Every entry in this file is a machine-learned estimate of what the listed functional would return, not a calculated or measured result. Some random noise has been added.

At the surrogate HSE06 level, the neutral-pair binding energy (positive when the pair is more stable than its separate neutral parts) for the nearest-neighbour pair of Zn at an interstitial site and In on the Ge sublattice in SiGe is 1.92 eV.
Within the surrogate r2SCAN approximation, the best-site segregation energy (interface minus semiconductor interior) for an interface between NbNi3 (relaxed from COD 1522733) and Si(111) containing one Mo atom in an interstitial position (remark: an idealized interface) takes the value -2.4 eV.
The surrogate r2SCAN result for the segregation energy (negative when the best interface site is more stable than a site inside the semiconductor) of Zn on the Si sublattice at the interface that Si(001) forms with ScNiGa2 (relaxed from COD 1522446) (remark: an idealized interface) is -2.0 eV.
As for a cluster of one Se and three Sb substituted next to a vacancy in Si (remark: all defects neutral), the cumulative binding energy with surrogate HSE06 comes out at about 7.63 eV.
The predicted neutral complex binding energy for GaAs (F-43m) with a vacancy on the Ga sublattice sitting right next to substitutional Hf on the Ga site, using surrogate HSE06, is about 1.4 eV.
According to surrogate r2SCAN, the interfacial segregation energy (energy at the preferred interface site, taking the semiconductor interior as zero) for an extra Zn atom between lattice sites located at the Ge(001)/Ta5Si3 boundary (remark: an idealized interface) equals about -3.0 eV.
[surrogate r2SCAN] The interfacial dopant segregation energy for B at a site normally held by Si in the interfacial region of ScAl3/Si(110) (remark: an idealized interface) is -1.2 eV.
The short answer is that the surrogate HSE06 neutral binding energy (referenced to the two isolated neutral defects, positive if pairing is favoured) for an interstitial Cr atom adjacent to one Cu atom in an interstitial position in germanium is about 0.62 eV.
[surrogate r2SCAN] The segregation energy (minimum dopant energy over interface sites minus its energy within the semiconductor) for interstitial Zr at the NiZn (relaxed from COD 1538139)/Si(001) interface (remark: an idealized interface) is about -2.33 eV.
